| Crystal | Theory | Remark | Threshold shift [V] |
|---|---|---|---|
| SiO2/HfO2 (amorphous, oxide dipole layer with La/Al = 50/50) | ML-r²SCAN | a learned potential made the glass; this method failed a lab check; the HfO2 is largely crystalline | -0.354 |
| amorphous SiO2/HfO2 with an oxide layer of 75% Sr and 25% Al | ML-r²SCAN | a learned potential made the glass; this method failed a lab check; the HfO2 is largely crystalline | -0.889 |
| SiO2/HfO2 (amorphous, oxide dipole layer with Pm/Ta = 75/25) | ML-r²SCAN | a learned potential made the glass; this method failed a lab check; the HfO2 is largely crystalline | -0.401 |
| SiO2/HfO2 (amorphous, oxide dipole layer with Y/Ho = 75/25) | ML-r²SCAN | a learned potential made the glass; this method failed a lab check; the HfO2 is largely crystalline | -0.377 |
| amorphous SiO2/HfO2 with an oxide layer of 75% Dy and 25% In | ML-r²SCAN | a learned potential made the glass; this method failed a lab check; the HfO2 is largely crystalline | -0.316 |
| SiO2/HfO2 (amorphous, oxide dipole layer with Nb/Ac = 75/25) | ML-r²SCAN | a learned potential made the glass; this method failed a lab check; the HfO2 is largely crystalline | -0.288 |
| SiO2/HfO2 (amorphous, oxide dipole layer with Tm/Nb = 75/25) | ML-r²SCAN | a learned potential made the glass; this method failed a lab check; the HfO2 is largely crystalline | -0.137 |
| a-SiO2/SnO_x/a-HfO2 | ML-r²SCAN | a learned potential made the glass; this method failed a lab check; the HfO2 is largely crystalline | -0.016 |
| amorphous SiO2/HfO2 with an oxide layer of 50% Nd and 50% P | ML-r²SCAN | a learned potential made the glass; this method failed a lab check; the HfO2 is largely crystalline | -0.439 |
| SiO2/HfO2 (amorphous, oxide dipole layer with Ga/Li = 50/50) | ML-r²SCAN | a learned potential made the glass; this method failed a lab check; the HfO2 is largely crystalline | -0.529 |
| SiO2/HfO2 (amorphous, oxide dipole layer with Nd/Sr = 75/25) | ML-r²SCAN | a learned potential made the glass; this method failed a lab check; the HfO2 is largely crystalline | -0.774 |
| SiO2/HfO2 (amorphous, oxide dipole layer with Bi/Th = 75/25) | ML-r²SCAN | a learned potential made the glass; this method failed a lab check; the HfO2 is largely crystalline | -0.628 |
| SiO2/HfO2 (amorphous, oxide dipole layer with W/Li = 75/25) | ML-r²SCAN | a learned potential made the glass; this method failed a lab check; the HfO2 is largely crystalline | -0.494 |
| SiO2/HfO2 (amorphous, oxide dipole layer with Sn/Ba = 75/25) | ML-r²SCAN | a learned potential made the glass; this method failed a lab check; the HfO2 is largely crystalline | -0.442 |
| a-SiO2/HfO_x/a-HfO2 | ML-r²SCAN | a learned potential made the glass; this method failed a lab check; the HfO2 is largely crystalline | -0.171 |
| SiO2/HfO2 (amorphous, oxide dipole layer with Sr/Pb = 75/25) | ML-r²SCAN | a learned potential made the glass; this method failed a lab check; the HfO2 is largely crystalline | -1.155 |